Surrogate-model predictions

Task: estimate the estimated r2SCAN result for Ni hopping via vacancies in ZnS in F-43m (zinc-blende, on Zn's site, paired with a vacancy of Zn, charge 0).
Answer: migration barrier 1.57 eV

Task: estimate the surrogate r2SCAN result for K on Si moving with a neighbouring V_Si carrying total charge -2 in SiC in F-43m (3C).
Answer: migration barrier 3.92 eV

Task: estimate the estimated r2SCAN result for S(O) diffusing via V(O) with charge +2 in Y3Al5O12 (garnet).
Answer: hopping barrier for long-range diffusion 1.9 eV

Task: estimate the ML-estimated HSE06 result for Cu in interstitial configuration carrying total charge +2 in wurtzite ZnO.
Answer: migration enthalpy 0.58 eV

Q: What does ML-r2SCAN give for Hf_i carrying total charge +3 in litharge-type SnO?
A: The kinetic barrier to long-range diffusion is 1.15 eV.

Task: estimate the surrogate r2SCAN result for Al in interstitial configuration, q = -1 in Si (diamond-cubic).
Answer: diffusion barrier 0.97 eV

Task: estimate the ML-HSE06 result for Ta_Al + V_Al complex carrying total charge -1 in Al2O3 (θ-phase).
Answer: migration barrier 2.84 eV

Task: estimate the surrogate r2SCAN result for interstitial Mn with charge +1 in Ge in Fd-3m (diamond-cubic).
Answer: long-range migration barrier 0.34 eV

Q: What does ML-predicted r2SCAN give for Ag_Si–V_Si pair in TiSi2 (C54)?
A: The migration barrier is 1.32 eV.

Q: What does ML-predicted r2SCAN give for C atom at an interstitial site carrying total charge 0 in HfSiO4 in I41/amd (zircon-type)?
A: The migration enthalpy is 1.7 eV.

Task: estimate the surrogate r2SCAN result for the Pd interstitial, q = +3 in ZrO2 (tetragonal).
Answer: rate-limiting migration barrier 2.42 eV

Q: What does ML-predicted HSE06 give for migration of interstitial zirconium in GaP in F-43m (zinc-blende, charge 0)?
A: The migration enthalpy is 1.59 eV.